Approximate values: calculated results with some random noise added.

The predicted binding energy (EF at midgap, energy released on pairing) for a substitutional P impurity at the Se site adjacent to a substitutional N impurity at the Se site (P_Se–N_Se) in 2H-WSe2 (remark: N_Se–P_Se(-2) has its parts in two layers), using approximate hybrid DFT (HSE06), is about -0.2 eV.
For the GaP/Si(001) heterojunction with C replacing an interfacial Si atom (1.69×10¹⁴ per cm²), the E_seg (from bulk Si) at the approximate hybrid DFT (HSE06) level of theory is -0.37 eV.
Checked the approximate HSE06 + SOC band offset CBM(second layer) − CBM(first layer) for CdS/ZnSe0.8125Te0.1875 on InP(001) and got 0.8 eV.
Density functional theory with approximate hybrid DFT (HSE06) puts the binding energy (neutral pair from neutral constituents, energy released on pairing) for a S-site vacancy adjacent to a substitutional N impurity at the S site (V_S–N_S) in 2H-WS2 at 1.38 eV.
Within the approximate r2SCAN+rVV10 approximation, the work of separation per unit area for Co2MnSn(111) [Fm-3m] on top of Ac2O3(0001) [P-3m1] (remark: this method failed a lab check: work of separation) takes the value 2.21 J/m^2.
Estimated band offset CBM(film) − CBM(substrate) for LaYO3(100) [Pnma] covered by Ag3PO4(110) [P-43n] (approximate r2SCAN+rVV10 with HSE06 band edges): -4.7 eV.
The value we adopt for the approximate DFT (r2SCAN) upper bound for the barrier height of long-range 3-D migration of migration of the N_C–V_C pair in SiC (P63mc, 4H, charge state -1) is about 4.93 eV.
For B for Si in plane 1 (site 2, with 1 Ni and 3 Si as neighbours) at a contact of amorphous Ni0.50Si0.50 on Si, sample 3, we find the approximate HSE06 + SOC E_seg (bulk → site) to be about -0.1 eV.
Q: What is the approximate hybrid DFT (HSE06) migration barrier in the (0 0 1) plane for Fe interstitial migration in ZnO (charge state +3, unpaired electrons: 5) (remark: In r2SCAN a form with the displaced host atom further from the guest, or the host further rearranged, lies up to 0.3 eV below the lowest compact form)? A: 0.99 eV.
